Machine-learning estimates for possibly hypothetical materials (not first-principles results):

GaN/Sm0.5Mg0.5O1.5N0.17 interface by ML-r2SCAN with hybrid band edges (remark: a learned potential made the glass; this method failed a lab check; 4f levels left out) => electron barrier 1.28 eV
Cd2In2Se5 in P-3m1, (01-12) facet, from the bulk band edges by ML-HSE06 hybrid DFT => ionization energy 5.66 eV
amorphous La35Ta32Zr33 oxide by ML-r2SCAN+rVV10 (remark: a learned potential made the glass) => density 6.68 g/cm³
Nb2Si in I4/mcm by ML-r2SCAN meta-GGA => phonon-limited resistivity at 300 K 42.4 μΩ cm
F in Ni at 550 K by ML-r2SCAN meta-GGA => free energy of segregation to grain boundaries -1.46 eV
BaZr(PO4)2 in P-3 by ML-HSE06 hybrid DFT => electronic permittivity 2.80
NbMoB3 in Cmcm, (131) facet by ML-r2SCAN meta-GGA => work function 4.52 eV
V9Cr3O10F38 in P1 by ML-r2SCAN meta-GGA => electronic permittivity by r2SCAN 3.17